Estimates for ideal, clean interfaces

Within estimated r²SCAN+rVV10, P-3m1 ZrTe2(0001) on Fm-3m Cs2PtCl6(110) (remark: this method failed a lab check: work of separation) is found to have a work of separation (WoS) of 0.2 J m⁻².
a film of rock-salt LaBi(100) on tetragonal LaOCl(001) was studied in estimated r²SCAN+rVV10 (remark: this method failed a lab check: work of separation), where its work of separation (WoS) equals 0.3 J m⁻².
Within estimated r²SCAN+rVV10, a film of hexagonal TaB$_2$(0001) on rhombohedral ScCl$_3$(0001) (remark: this method failed a lab check: work of separation) is found to have a work of separation (WoS) of 0.4 J m⁻².
Within estimated r²SCAN+rVV10, a film of orthorhombic Nb$_2$B$_3$(010) on cubic CdSe(110) (remark: this method failed a lab check: work of separation) is found to have a work of separation (WoS) of 2.1 J m⁻².
a film of cubic BaSnO$_3$(110) on tetragonal AlInP$_2$(112) [zincblende (110)] was studied in estimated r²SCAN+rVV10, where its work of separation (WoS) equals 1.8 J m⁻².
Pt(001) bonded to C49-structured TiSi$_2$(010) was studied in estimated r²SCAN+rVV10 (remark: this method has passed no lab check, and failed one on pairs that react), where its interfacial cleavage energy equals 5.1 J m⁻².
a film of cubic MgAg(111) on cubic TaIr$_3$(110) was studied in estimated r²SCAN+rVV10, where its work of separation (WoS) equals 4 J m⁻².
Sc(0001) bonded to B-terminated Mo$_2$B(001) was studied in estimated r²SCAN+rVV10 (remark: this method has passed no lab check, and failed one on pairs that react), where its interfacial cleavage energy equals 4.2 J m⁻².
a film of hexagonal Be(10$\bar{1}$1) on cubic LiZn(111) was studied in estimated r²SCAN+rVV10, where its work of separation (WoS) equals 1.6 J m⁻².
a film of fluorite-type NiSi$_2$(110) on TiO$_2$(101) (P4$_2$/mnm) was studied in estimated r²SCAN+rVV10 (remark: this method failed a lab check: work of separation), where its work of separation (WoS) equals 1 J m⁻².
Within estimated r²SCAN+rVV10, a film of tetragonal SnO$_2$(110) on tetragonal SrHBr(001) is found to have a work of separation (WoS) of 0.6 J m⁻².
Within estimated r²SCAN+rVV10, a film of CsCl-type TbZn(100) on tetragonal TaO$_2$(100) is found to have a work of separation (WoS) of 2.7 J m⁻².
Within estimated r²SCAN+rVV10, Fm-3m Pd(111) on P63mc CdSe(0001)A (remark: this method failed a lab check: work of separation) is found to have a work of separation (WoS) of 1.7 J m⁻².
Fm-3m Co2FeSi(110) on Cmce CoGe2(201) was studied in estimated r²SCAN+rVV10, where its work of separation (WoS) equals 3.3 J m⁻².
Within estimated r²SCAN+rVV10, Fm-3m Ir(110) on R-3m LiRhO2(10-14) (remark: this method failed a lab check: work of separation) is found to have a work of separation (WoS) of 2.7 J m⁻².
Within estimated r²SCAN+rVV10, a film of cubic TaN(100) on trigonal SnS$_2$(0001) (remark: this method failed a lab check: work of separation) is found to have a work of separation (WoS) of 1.6 J m⁻².